Values estimated by a neural network (not calculations):

Calculations on the hafnium tantalum oxide Hf$_7$TaO$_{16}$ [P1] with ML-r2SCAN meta-GGA yield an energy of formation of -3.66 eV per atom. With ML-r2SCAN meta-GGA, we obtain for La$_6$Lu$_2$Sc$_2$GeTe$_9$ [P3] an energy of formation of -1.59 eV per atom.